Approximate values from a learned model.

[ML-r2SCAN+rVV10 with HSE06 band edges] 1L-BiOI/CoSi2(111) interface (remark: this method failed a lab check): Φ_Bn = 0.06 eV